| formula | functional | remark | modulus of elasticity in tension [GPa] |
|---|---|---|---|
| ScTaOx glass (Sc:Ta = 81:19) | ML-r²SCAN+rVV10 | a learned potential made the glass | 133 |
| amorphous Si77Al21Y2 oxynitride with 46% N | ML-r²SCAN+rVV10 | a learned potential made the glass | 161 |